Estimates, from a fitted model

Columns: ML-estimated band-gap energy [electronvolts]; ML-estimated static dielectric constant; ML-estimated melting temperature T_m [K]; ML-estimated Debye temperature Θ_D [K]
Mn0.47Zn0.47Ge0.82Bi2.02Te5, 0.35 87 850 162
NaNbO7S2, 3.5 12.4 900 338
As3KSi2, 1.3 12.1 1100 236
Sr3Ag2Ge2Se8, 1.9 13.9 1200 209
La2Hf0.84Zr1.16O7 (Fd-3m, no. 227), 4.8 27.8 2600 481
BaCs4S8V2, 2.2 9.1 1200 163
Ta2CuO6, 2.6 28.4 2000 435
Cd2HgS4.5Ni0.5, 1.6 15.4 1100 210
Hg2MnTe4 (R-3m, no. 166), 0.66 24.5 800 132
AgGa5Te8, 1.1 12.1 1100 196
W0.028NiS3Ir0.2Pt0.8, 0.43 15.6 1200 306
SrBa1.98Zn0.02Sb2, 1.2 16.6 1500 166
Ba2Zr0.08Ir0.92O4, 0.31 18.5 1800 323
MgS4Sb2, 1.7 25.3 910 223
Ba2InO6Sb, 3.1 17.6 2100 477
Na2Sn2S5, 2.2 12.3 900 240
Ga0.86Co0.14N, 2.8 11.1 1900 575
Ag0.85Sb0.15HgGaTe3, 0.79 20.9 870 156
Cu2HgBa0.03Sn0.97S4, 1.0 14.4 1100 241
Ca2Zr0.97Hf0.03S4, 2.3 19.6 1700 317
Ca0.4Ba0.6Te, 3.2 11.0 1800 187
Cs19Hg7H19C4N4O19, 2.9 8.4 610 136
As2GeRb2, 1.3 10.1 920 163
Cs3Sb2Cl8.73F0.27, 3.0 12.2 830 152
In1.01Cu0.64Se2.36, 0.9 12.3 1100 200
LaVO2.7F0.3 (Pnma, no. 62), 1.2 19.8 2300 436
Ba3Bi2Se8Sn, 0.9 41.5 1300 187
AgAlBe2Te4, 2.4 8.8 1300 242
CaGa2RbSb3Se9, 1.6 20.9 940 179
Li3TbTe3, 1.6 14.8 1300 219
K0.06Rb0.94Ge2Br5, 3.0 15.8 530 136
RbS7Se2Ta, 1.8 9.6 810 176